Approximate values from a learned model (not calculations)

ML-r2SCAN+rVV10 run on CaPa2Se6 (space group C2/m) finished: ΔE_f = -1.64 eV atom⁻¹
an ML model of a learned potential run on melt-quenched amorphous Al0.42La0.38Si0.13Ta0.07O1.64 finished: ρ = 4.78 g/cm3
ML-r2SCAN+rVV10 run on InGa6As3S10 (space group C2/m) finished: electron band mass = 0.47 m₀
ML-HSE06 run on Sc3SbO7 (space group C222_1) finished: high-frequency dielectric constant ε_∞ = 4.00
ML-r2SCAN run on amorphous SiO2/HfO2 with a mixed-oxide dipole layer (75% Po, 25% Ra) (remark: a learned potential made the glass; this method failed a lab check; the HfO2 is largely crystalline) finished: shift in threshold voltage = -1.104 V
ML-r2SCAN run on Mg on CdZnTe2(110) finished: interface energy E_int = -0.37 J/m²
ML-r2SCAN run on Li4YbSc7O4 (space group Cmmm) (remark: without LO-TO splitting) finished: highest Γ-point phonon frequency = 531 1/cm
ML-PBEsol+U run on K3Ga4N5 (space group F-43m) finished: static ε_r = 14.3
ML-r2SCAN+rVV10 run on K2CuMn2(SH)S3(110) surface (space group Pmc2_1), from the bulk band edges finished: ionisation energy = 4.18 eV
ML-r2SCAN+rVV10 run on ErInSe2(10-13) surface (space group P6_3mc) (remark: 4f levels left out) finished: ionisation energy = 4.52 eV
ML-r2SCAN run on Ta3Sn on diamond(001) finished: interface energy E_int = 3.62 J/m²
ML-PBEsol run on LaCoHf2N4 (space group P-3m1) finished: modulus of rigidity = 104 GPa